Properties predicted by machine learning (not simulated directly).

At the ML-r²SCAN+rVV10 level, the cubic GaP(110)/monoclinic AlGa3N4(010) [wurtzite (11-20)] interface (remark: this method failed a lab check) shows a work of separation of 1.23 J/m2. According to ML-r²SCAN+rVV10, the TiSi2(010) (Fddd)/tetragonal ZnGa2Te4(001) interface, fit 3 (remark: this method failed a lab check) has a work of separation of 1.28 J/m2. According to ML-r²SCAN+rVV10, the hexagonal WSe2(0001)/cubic ScAuSn(110) interface, fit 2 (remark: this method failed a lab check) has a work of separation of 0.56 J/m2. According to ML-r²SCAN+rVV10, the tetragonal Ca3BN3(110)/cubic BeS(100) interface (remark: this method failed a lab check) has a work of separation of 1.70 J/m2.